At the ML-HSE06 level, a vacant arsenic site (Va(As)) in BeSiAsP (space group I212121) (remark: further charges may be stable) shows a trap level Et − Ev (1-/0) of 1.43 eV.
At the ML-HSE06 level, a vacant sulfur site (Va(S)) in Cs2Cu2TeS (space group Pmmn) (remark: further charges may be stable) shows a trap level Et − Ev (1-/0) of 2.30 eV.